Estimates, from a fitted model

Columns: ML-estimated static dielectric constant; ML-estimated modulus of compression [GPa]
Ca2CoTi2O7: 34.1, 134
NdTa0.75Nb0.25O4: 19.6, 154
Mg(SeH)2: 7.0, 17.6
Ag2Se3Cr3O16: 9.4, 57
Cs5Pb4Cl13: 28.5, 18.5
Ca2CuSO6 (space group P21/c): 8.8, 76
SrSn0.6Zr0.4O3: 19.8, 157
ErBiO3: 32.0, 89
Sr2EuNbO6: 31.5, 132
Pr2Te5O13: 19.7, 58
Nd2MnNiO6: 18.5, 170
AgBaN: 22.0, 57
TiSn6O8: 29.7, 37.3
Cu2ErNbO6: 15.7, 110
HSbO3: 11.9, 93
NdGa0.9Al0.1O3: 20.8, 181